Properties predicted by machine learning (not first-principles results)

crystal	method	remark	work of separation [J/m²]
hexagonal PbI2(0001) [4H polytype] with a rhombohedral KPrO2(10-14) overlayer	ML-r2SCAN+rVV10	this method failed a lab check	0.24
tetragonal CuInS2(101) with a hexagonal K3As(0001) overlayer	ML-r2SCAN+rVV10	this method failed a lab check	0.93
cubic Si(111) with a hexagonal BaTiSi3O9(0001) overlayer, lattice match 3	ML-r2SCAN+rVV10	this method failed a lab check	2.35
hexagonal MoS2(0001) with a tetragonal Ba2TiSi2O8(100) overlayer	ML-r2SCAN+rVV10	this method failed a lab check	0.28
Fd-3m LaRu2(100) on I4/mmm Pt2Si(101)	ML-r2SCAN+rVV10	this method failed a lab check	3.32
orthorhombic Si2N2O(110) with a tetragonal Nb5Ge3(110) overlayer	ML-r2SCAN+rVV10	this method failed a lab check	2.64
tetragonal MgF2(110) with a hexagonal Lu(10-10) overlayer	ML-r2SCAN+rVV10	this method failed a lab check	0.99
orthorhombic Cu2CdGeS4(110) with a rhombohedral Mo3Te4(01-12) overlayer	ML-r2SCAN+rVV10	this method failed a lab check	0.38
Pbcn Rh2S3(100) on P63mc HgO(11-20)	ML-r2SCAN+rVV10	this method failed a lab check	1.28
Pnma NdRhO3(001) on P3221 SiO2(10-10)	ML-r2SCAN+rVV10	this method failed a lab check	3.33
tetragonal SnO2(100) with a cubic NaCl(100) overlayer	ML-r2SCAN+rVV10	this method failed a lab check	0.37
cubic AlP(110) with a trigonal SrMg2As2(10-11) overlayer, lattice match 2	ML-r2SCAN+rVV10	this method failed a lab check	0.59